Machine-learning estimates, not calculations

formula	theory	remark	result
P63/mmc Lu(10-10) on F-43m ZnSe(100)	ML-predicted r2SCAN+rVV10	this method failed a lab check: work of separation	work of interfacial separation 2.75 J m-2
film of cubic ScB₁₂ (111) on trigonal CaSb₂O₆ (112̄0)	ML-predicted r2SCAN+rVV10	this method failed a lab check: work of separation	work of interfacial separation 3.74 J m-2
film of tetragonal TiSb₂ (112) on cubic Pd (111)	ML-predicted r2SCAN+rVV10	-	work of interfacial separation 3.23 J m-2
film of hexagonal Zr₂InN (0001) on hexagonal Tc (101̄1)	ML-predicted r2SCAN+rVV10	-	work of interfacial separation 4.99 J m-2
film of hexagonal C (0001) on orthorhombic FeAl₃Si₂ (110)	ML-predicted r2SCAN+rVV10	-	work of interfacial separation 0.26 J m-2
Au (111)/Nb₂C (011̄2) interface	ML-predicted r2SCAN+rVV10	this method has passed no lab check, and failed one on pairs that react	work of separation (WoS) 3.27 J m-2
film of cubic LaRu₂ (110) on cubic Co₂MnSi (110)	ML-predicted r2SCAN+rVV10	-	work of interfacial separation 3.89 J m-2
R-3c Ti2O3(11-20) on Pm-3m TmTl(111)	ML-predicted r2SCAN+rVV10	-	work of interfacial separation 2.13 J m-2
Ba (110)/corundum-type In₂O₃ (112̄0) interface	ML-predicted r2SCAN+rVV10	this method failed a lab check: a work of adhesion's change between two substrates	work of separation (WoS) 2.31 J m-2
film of cubic NdCd (111) on cubic PrHg (111)	ML-predicted r2SCAN+rVV10	-	work of interfacial separation 2.53 J m-2
film of cubic AlSb (100) on tetragonal AgGaSe₂ (101)	ML-predicted r2SCAN+rVV10	-	work of interfacial separation 1.16 J m-2
film of cubic FeCo (110) on tetragonal TiAl (110)	ML-predicted r2SCAN+rVV10	-	work of interfacial separation 4.16 J m-2